These calculated values have been blurred a little, so none is exact

## zinc-blende GaAs, nearest-neighbor pair of an extra, interstitial H atom and N substituting for As
approximate HSE06 results
transition level above valence band (+1/0): 1.44 eV

## baddeleyite-type HfO2, oxygen vacancy beside aluminum in place of one hafnium atom
approximate HSE06 results
energy lowering upon pairing, Al_Hf(-1) + v_O(+1) → Al_Hf–v_O(0): 0.67 eV

## wurtzite AlN [P63mc], Y replacing an Al atom beside Ge on the Al site
approximate HSE06 results
binding energy, neutral complex from neutral partners: 0.02 eV

## bulk hexagonal BN, first-neighbour pair formed by Al substituting for B and substitutional Be on the B site
approximate HSE06 results
remark: some electrons of Al_B(-2) may be the host's own
binding energy for E_F pinned at the conduction band's bottom: -0.45 eV

## HfZrO4 [Pc], Al replacing a Hf atom next to La on the Zr site, an ordered alloy
approximate HSE06 results
remark: the host may rearrange around Al_Hf–La_Zr(+1); a lower state of Al_Hf–La_Zr(+1) may be missing; Al_Hf–La_Zr can rearrange into a lower defect; the host may rearrange around La_Zr(+1)
pair binding energy (Al_Hf(0) + La_Zr(+1) → Al_Hf–La_Zr(+1)): 1.94 eV

## 4H-SiC, Ge dopant on a Si site complexed with a vanadium dopant on a Si site
approximate HSE06 results
binding energy (positive if they attract) (Ge_Si(0) + vanadium_Si(0) → Ge_Si–vanadium_Si(0)): -0.05 eV

## alpha-quartz GeO2, substitutional Al on the Ge sublattice beside substitutional Al on the Ge sublattice
approximate HSE06 results
transition level above valence band (-1/-2): 2.9 eV

## α-GaN, nearest-neighbour configuration of Be occupying one Ga site and the F interstitial
approximate HSE06 results
remark: Be_Ga–F_i can rearrange into a lower defect; F_i can rearrange into a lower defect
equilibrium binding energy at mid-gap: 0.74 eV

## wurtzite ZnO [P63mc], Al on Zn's site next to interstitial H
approximate HSE06 results
pair binding energy at total charge +2: -1.04 eV

## TiN, vacancy-assisted In on Ti sites (with V_Ti), rock-salt
approximate r2SCAN results
migration barrier (in all three dimensions): 3.57 eV

## zinc-blende InP, C_P-Zn_In complex
approximate HSE06 results
complex binding energy with E_F at the conduction band's bottom: -0.44 eV

## 2H-MoS2 [P63/mmc], Cl on S's site next to Re on Mo's site
approximate HSE06 results
remark: the donor level of Re_Mo is probably too deep
binding energy (positive if they attract) (between neutral defects): 0.67 eV

## anatase TiO2, complex of a missing titanium atom and interstitial hydrogen
approximate HSE06 results
remark: the host may rearrange around v_Ti–H_i(+1); the host may rearrange around v_Ti(0)
binding energy for v_Ti(0) + H_i(+1) → v_Ti–H_i(+1): 0.71 eV

## tungstenite (WS2) [P63/mmc], nearest-neighbor pair of a H interstitial and Mo at a W site
approximate HSE06 results
pair binding energy at total charge 0: -0.03 eV

## rhombohedral LaAlO3, Hf on Al's site next to Hf on Al's site
approximate HSE06 results
remark: the host may rearrange around Hf_Al–Hf_Al(0)
association energy for Hf_Al(+1) + Hf_Al(+1) + 2 e⁻ → Hf_Al–Hf_Al(0): 0.93 eV

## α-quartz SiO2, vacancy on the O site
approximate HSE06 results
remark: at or just beyond a band edge in HSE06
-1/-2 thermodynamic level (from VBM): 8.07 eV

## orthorhombic YF3, Cu_int with charge +2, unpaired electrons: 1
approximate HSE06 results
migration energy (along [0 1 0]): 2.08 eV

## β-Ga2O3, C on O's site next to Mg on Ga's site
approximate HSE06 results
binding energy for C_O(0) + Mg_Ga(-1) → C_O–Mg_Ga(-1): -1.1 eV

## Y3Al5O12 [Ia-3d], interstitial Sb atoms in the -1 charge state, garnet
approximate r2SCAN results
remark: In r2SCAN a form with the displaced host atom further from the guest, or the host further rearranged, lies up to 0.4 eV below the lowest compact form; The lowest form's or the saddle's largest moves, in the smaller cell and then in HSE06, add up to over 0.8 Å, so HSE06's value is less sure
migration barrier (in all three dimensions): 0.46 eV

## LiTaO3 [R3c], interstitial Fe diffusion, rhombohedral, charge +3, unpaired electrons: 5
approximate r2SCAN results
remark: If the spin changes on the way, to 3 unpaired electrons, the barrier in r2SCAN could be as low as 2.51 eV
diffusion barrier (in all three dimensions): 2.56 eV

## monoclinic ZrO2 [P21/c], nearest-neighbour pair of Ga at a site normally held by Zr and the Ge-on-Zr substitution
approximate HSE06 results
remark: the host may rearrange around Ga_Zr–Ge_Zr(+2); the host may rearrange around Ga_Zr(+1)
association energy for Ga_Zr(+1) + Ge_Zr(+1) → Ga_Zr–Ge_Zr(+2): 0.67 eV

## BeO, interstitial W with charge +2, wurtzite, unpaired electrons: 2
approximate r2SCAN results
hopping barrier for long-range diffusion (within the (0 0 1) plane): 1.45 eV

## Si-I, substitutional Se on the Si site and substitutional Se on the Si site on neighbouring sites
approximate HSE06 results
pair binding energy for a Fermi level at the valence band's top: 0.72 eV

## α-Al2O3, nearest-neighbour configuration of the C_Al substitutional defect and C at a site normally held by Al
approximate HSE06 results
fixed-charge binding energy (q = +4): 0.43 eV

## germanium, interstitial Ru atoms in charge state 0, unpaired electrons: 2
approximate r2SCAN results
migration enthalpy (in all three dimensions): 0.46 eV

## GaP [F-43m], H migration by the interstitial mechanism, zinc-blende, charge -1
approximate r2SCAN results
migration barrier (in all three dimensions): 0.97 eV

## β-Si3N4, Hf on Si's site next to Hf on Si's site
approximate HSE06 results
position of the -1/-2 level above the VBM: 4.85 eV

## tetragonal SrTiO3, H at an interstitial site paired with the H interstitial at nearest-neighbour distance
approximate HSE06 results
remark: sensitive to the host's soft mode; the perfect host can distort, which the reference lacks
Fermi-level-dependent binding energy at the conduction band's bottom: 0.32 eV

## zircon-type HfSiO4, interstitial H and substitutional P on the Si site on neighbouring sites
approximate HSE06 results
charge-conserving binding energy for P_Si(+1) + H_i(+1) → P_Si–H_i(+2): -0.45 eV

## C, In(C) diffusing via V(C) carrying total charge -2, diamond-cubic, unpaired electrons: 1
approximate r2SCAN results
remark: r2SCAN's barrier changed by -0.86 eV from the smaller supercell to the larger, so it may not be converged in the cell's size
migration energy (in all three dimensions): 9.96 eV

## bixbyite Sc2O3, P interstitial, q = +5
approximate r2SCAN results
remark: r2SCAN's barrier changed by -0.66 eV from the smaller supercell to the larger, so it may not be converged in the cell's size
migration energy (in all three dimensions): 2.39 eV

## In2O3 [Ia-3], Hf_i(+4), bixbyite
approximate HSE06 results
remark: In r2SCAN a form with the displaced host atom further from the guest, or the host further rearranged, lies up to 0.9 eV below the lowest compact form
activation energy for migration (in all three dimensions): 1.63 eV